Surrogate-model predictions

With ML-r2SCAN, we obtain for the +2 state of mobile interstitial Ca in ZrO2 (tetragonal) a diffusion barrier of 2.07 eV.
Calculations on substitutional O on the Si sublattice diffusing with a Si vacancy [0] in SiC (3C) with ML-predicted r2SCAN yield a hopping barrier for long-range diffusion of 6.73 eV.
With ML-predicted HSE06, we obtain for In migration by the interstitial mechanism in GeO2 [P42/mnm] (rutile, charge +1) a migration enthalpy of 0.57 eV.
Calculations on vanadium migration by the interstitial mechanism in ZnS [F-43m] (zinc-blende, charge +2) with ML-r2SCAN meta-GGA yield a migration barrier of 1.26 eV.
With estimated DFT-r2SCAN, we obtain for vanadium migration by the interstitial mechanism in Si2N2O [Cmc21] (orthorhombic, charge 0) a migration barrier of 0.55 eV.
With ML-HSE06, we obtain for the As_O–V_O complex [-1] in polar orthorhombic HfO2 an energy barrier for diffusion (excluding formation) of 3.16 eV.
With surrogate r2SCAN, we obtain for S migration by the interstitial mechanism in SnO2 [P42/mnm] (rutile, charge -2) a migration barrier of 0.55 eV.